Machine-learning estimates, not calculations

tetragonal TiAlN2(110) [rock salt (100)]/chalcopyrite MgGeAs2(001) / estimated r2SCAN+rVV10 (remark: this method failed a lab check: work of separation) / work per unit area to separate the interface into two free surfaces: 1.2 J/m^2
hexagonal YB2(10-10)/hexagonal ZnS(0001)A [4H polytype] / estimated r2SCAN+rVV10 (remark: this method failed a lab check: work of separation) / work per unit area to separate the interface into two free surfaces: 2.1 J/m^2
Al3Sc(111)/MgB-terminated MgB2(10−14) stack / estimated r2SCAN+rVV10 (remark: this method has passed no lab check, and failed one on pairs that react) / reversible work per unit area to separate the interface into two free surfaces: 2.2 J/m^2
hexagonal Pm(0001)/tetragonal Sr4As2O(001) / estimated r2SCAN+rVV10 (remark: this method failed a lab check: work of separation) / work per unit area to separate the interface into two free surfaces: 1 J/m^2
cubic Co2MnSi(111)/cubic MgAg(100) / estimated r2SCAN+rVV10 / work per unit area to separate the interface into two free surfaces: 2.9 J/m^2
Pd(111)/TiSi-terminated Ti5Si3(10−11) stack / estimated r2SCAN+rVV10 (remark: this method has passed no lab check, and failed one on pairs that react) / reversible work per unit area to separate the interface into two free surfaces: 4.5 J/m^2
bcc Li(110)/hexagonal ZrB2(10-11) / estimated r2SCAN+rVV10 / work per unit area to separate the interface into two free surfaces: 2.1 J/m^2
hexagonal Ru(10-11)/trigonal ThCu2P2(10-11) / estimated r2SCAN+rVV10 (remark: this method failed a lab check: work of separation) / work per unit area to separate the interface into two free surfaces: 3.1 J/m^2
monoclinic HfO2(11-1)/tetragonal InGaSb2(100) [zincblende (110)] / estimated r2SCAN+rVV10 / work per unit area to separate the interface into two free surfaces: 0.5 J/m^2
trigonal Ni2In3(10-10)/cubic Ca(111) / estimated r2SCAN+rVV10 / work per unit area to separate the interface into two free surfaces: 2.1 J/m^2
cubic RbGeI3(100)/spinel Co3O4(100) / estimated r2SCAN+rVV10 / work per unit area to separate the interface into two free surfaces: 1.1 J/m^2
cubic DyH2(111)/hexagonal Ti(0001) / estimated r2SCAN+rVV10 / work per unit area to separate the interface into two free surfaces: 2.5 J/m^2
R-3c TeO3(10-11) on P-3m1 Sm2O2S(0001) / estimated r2SCAN+rVV10 / work per unit area to separate the interface into two free surfaces: 2.3 J/m^2
CoAl(110)/β-gallia-structured Al2O3(100) stack / estimated r2SCAN+rVV10 (remark: this method failed a lab check: a work of adhesion's change between two substrates) / reversible work per unit area to separate the interface into two free surfaces: 0.5 J/m^2
L21 Co2FeAl(100)/mullite-type Bi2Al4O9(001) / estimated r2SCAN+rVV10 (remark: this method failed a lab check: work of separation) / work per unit area to separate the interface into two free surfaces: 1 J/m^2
cubic SiC2N4(110)/cubic Li3Sb(110) / estimated r2SCAN+rVV10 / work per unit area to separate the interface into two free surfaces: 1.1 J/m^2
trigonal Hf2N2S(01-11)/hexagonal CdS(11-20) / estimated r2SCAN+rVV10 / work per unit area to separate the interface into two free surfaces: 0.4 J/m^2
TiSi2(001) [Fddd]/antifluorite K2Te(111) / estimated r2SCAN+rVV10 (remark: this method failed a lab check: work of separation) / work per unit area to separate the interface into two free surfaces: 0.4 J/m^2
cubic CoAl(110)/rock-salt CdO(100) / estimated r2SCAN+rVV10 (remark: this method failed a lab check: work of separation) / work per unit area to separate the interface into two free surfaces: 1.6 J/m^2
tetragonal Ta5Ge3(110)/SiO2(001) [P4_12_12] / estimated r2SCAN+rVV10 (remark: this method failed a lab check: work of separation) / work per unit area to separate the interface into two free surfaces: 2.6 J/m^2
Fm-3m PbSe(100) on Pnnm RuAs2(101) / estimated r2SCAN+rVV10 / work per unit area to separate the interface into two free surfaces: 1.2 J/m^2
cubic Pd3Sn(100)/D03 Fe3Si(111) / estimated r2SCAN+rVV10 / work per unit area to separate the interface into two free surfaces: 3.7 J/m^2
Be(0001)/B-terminated VB2(0001) stack / estimated r2SCAN+rVV10 (remark: this method has passed no lab check, and failed one on pairs that react) / reversible work per unit area to separate the interface into two free surfaces: 3.3 J/m^2
Ni(111)/zinc blende-structured SiC(110) stack / estimated r2SCAN+rVV10 (remark: this method failed its lab check) / reversible work per unit area to separate the interface into two free surfaces: 3.7 J/m^2
cubic VH2(111)/4H SiC(0001)A / estimated r2SCAN+rVV10 (remark: this method failed a lab check: work of separation) / work per unit area to separate the interface into two free surfaces: 3.4 J/m^2
hexagonal WN(10-10)/tetragonal Mo3B2(100) / estimated r2SCAN+rVV10 / work per unit area to separate the interface into two free surfaces: 2.9 J/m^2
cubic CaS(100)/rhombohedral RbYS2(10-11) / estimated r2SCAN+rVV10 / work per unit area to separate the interface into two free surfaces: 0.3 J/m^2
Rh(001)/Li2CO3(001) stack / estimated r2SCAN+rVV10 (remark: this method failed a lab check: a work of adhesion's change between two substrates) / reversible work per unit area to separate the interface into two free surfaces: 0.7 J/m^2
rhombohedral Ge4As2Te7(0001)/cubic RbH(100) / estimated r2SCAN+rVV10 / work per unit area to separate the interface into two free surfaces: 0.2 J/m^2
R-3m Ti5Al2C3(0001) on Immm V3B4(001) / estimated r2SCAN+rVV10 / work per unit area to separate the interface into two free surfaces: 4.3 J/m^2
Fm-3m AcH2(110) on Amm2 BaTiO3(100) / estimated r2SCAN+rVV10 (remark: this method failed a lab check: work of separation) / work per unit area to separate the interface into two free surfaces: 2.3 J/m^2
rhombohedral Sb(0001)/rhombohedral CaCO3(0001) / estimated r2SCAN+rVV10 (remark: this method failed a lab check: work of separation) / work per unit area to separate the interface into two free surfaces: 0.2 J/m^2